Machine-learning estimates.

According to ML-r²SCAN, PbBe4ZrO7 [P63mc] has a crystallographic density D_x of 6.07 g/cm^3.
At the ML-r²SCAN level, orthorhombic Tb2CrSbO7 [Imma] shows a crystallographic density D_x of 7.61 g/cm^3.
According to ML-r²SCAN, trigonal Ti6Ag4Rh3Au11 [P-3m1] has a crystallographic density D_x of 13.4 g/cm^3.
At the ML-r²SCAN level, tetragonal Ti5B4 [I4/m] shows a crystallographic density D_x of 4.46 g/cm^3.
At the ML-r2SCAN+rVV10 level, monoclinic Rb2SiSe3 [C2/m] shows a crystallographic density D_x of 3.64 g/cm^3.
According to ML-r2SCAN+rVV10, monoclinic antimonyl iodide [C2/m] has a crystallographic density D_x of 5.68 g/cm^3.
At the ML-r2SCAN+U level, CaSc8Ni3F32 [C2/m] shows a crystallographic density D_x of 3.50 g/cm^3.
At the ML-r²SCAN level, orthorhombic BaIr2Ga3 [Cmcm] shows a crystallographic density D_x of 10.3 g/cm^3.
At the ML-r²SCAN level, rhombohedral CoB12 [R-3m] shows a crystallographic density D_x of 3.32 g/cm^3.
At the ML-r2SCAN+U level, triclinic BaCu(SO4)2 [P-1] shows a crystallographic density D_x of 4.22 g/cm^3.
At the ML-r²SCAN level, Ti2H2AsSe [P-3m1] shows a crystallographic density D_x of 5.55 g/cm^3.
At the ML-r²SCAN level, rhombohedral Pt2CuGe4 [R-3m] shows a crystallographic density D_x of 10.3 g/cm^3.
At the ML-r2SCAN+U level, Tl2Ni3Mn3FePt(AsO4)2(PO4)4 [C2] shows a crystallographic density D_x of 5.40 g/cm^3.
According to ML-r²SCAN, DyCu2Ge2 [C2/m] has a crystallographic density D_x of 8.71 g/cm^3.
According to ML-r2SCAN+U, monoclinic Ba3Rh2Ta6O21 [C2/c] has a crystallographic density D_x of 8.04 g/cm^3.
According to ML-r²SCAN, La3Al5O12 garnet has a crystallographic density D_x of 5.08 g/cm^3.